Surrogate-model predictions

ML-HSE06 predicts that the nearest-neighbour configuration of the O_i defect and one F atom in an interstitial position in β-Ga2O3 in C2/m has a binding energy (positive if they attract) (Fermi level at the host's own trapped hole's level) of 0.3 eV.